Machine-learning estimates for materials that may not exist:

With ML-r2SCAN with HSE06's shift, we obtain for melt-quenched amorphous B15Si12.4Y10.1O62.5 (remark: a learned potential made the glass; this method failed a lab check) a predicted Tauc gap of 6.67 eV. With ML-r2SCAN with HSE06's shift, we obtain for melt-quenched amorphous B17.4Al14.3Si6.9O61.4 (remark: a learned potential made the glass; this method failed a lab check) a predicted Tauc gap of 6.95 eV. With ML-r2SCAN with HSE06's shift, we obtain for melt-quenched amorphous Al27.3Hf9.1Si1.5O62.1 (remark: a learned potential made the glass; this method failed a lab check) a predicted Tauc gap of 5.94 eV. With ML-r2SCAN with HSE06's shift, we obtain for amorphous Si80Al12Ti8 oxide (remark: a learned potential made the glass; this method failed a lab check) a predicted Tauc gap of 4.81 eV. Calculations on melt-quenched amorphous Y16.6Zr14.1Hf5.4O63.9 with ML-r2SCAN with HSE06's shift (remark: a learned potential made the glass; this method failed a lab check) yield a predicted Tauc gap of 5.28 eV. With ML-r2SCAN with HSE06's shift, we obtain for melt-quenched amorphous Ca44.2Hf3.8O51.9 (remark: a learned potential made the glass; this method failed a lab check) a predicted Tauc gap of 4.49 eV. Calculations on melt-quenched amorphous Al20.2Zr8.4Si8.1O63.3 with ML-r2SCAN with HSE06's shift (remark: a learned potential made the glass; this method failed a lab check) yield a predicted Tauc gap of 5.62 eV. Calculations on melt-quenched amorphous Zr16.2La13.6Al7O63.2 with ML-r2SCAN with HSE06's shift (remark: a learned potential made the glass; this method failed a lab check) yield a predicted Tauc gap of 5.33 eV.